* P6/mmm YbSi2(11-20) on I4/mmm ZrAl3(001): ML-r2SCAN+rVV10 (remark: this method failed a lab check) work of separation per unit area 2.22 J/m^2
* orthorhombic SrZrO3(010)/MgGeAs2(100) interface: ML-r2SCAN+rVV10 (remark: this method failed a lab check) work of separation per unit area 1.19 J/m^2
* I41/amd Sn(101) on Cm InGa3N4(010) [wurtzite (11-20)]: ML-r2SCAN+rVV10 (remark: this method failed a lab check) work of separation per unit area 1.33 J/m^2
* P42/mnm TaO2(110) on Fm-3m HfN(100): ML-r2SCAN+rVV10 (remark: this method failed a lab check) work of separation per unit area 2.04 J/m^2